Estimated by a model fitted to DFT

{"compound": "zinc-blende BN", "system": "La_{B}-B_{i} complex", "method": "ML-estimated DFT-HSE06", "remark": "shallow levels aren't counted", "transition level above valence band (+1/0) [eV]": 4.37}
{"compound": "monoclinic O2Zr", "system": "Se_{O}-Sn_{Zr} complex", "method": "ML-predicted DFT-HSE06", "binding energy (positive if they attract) (Se_O(0) + Sn_Zr(-2) → Se_O–Sn_Zr(-2)) [eV]": 0.45}
{"compound": "4H-CSi", "system": "As_{Si}-Mn_{i} complex", "method": "ML-estimated DFT-HSE06", "remark": "shallow levels aren't counted", "transition level above valence band (+2/+1) [eV]": 1.52}
{"compound": "monoclinic HfO2", "space_group": "P21/c", "system": "Hf on O's site next to interstitial Cr", "method": "ML-DFT-HSE06", "remark": "shallow levels aren't counted", "transition level above valence band (+6/+5) [eV]": 2.26}